# Predictions of a model fitted to DFT for materials that may not exist (not first-principles results)

When IrP3(100)/AlGaAs2(112) [zincblende (110)], coincidence cell 3 is calculated with ML-r2SCAN+rVV10 (remark: this method failed a lab check), the work of separation (WoS) is 1.45 J/m^2.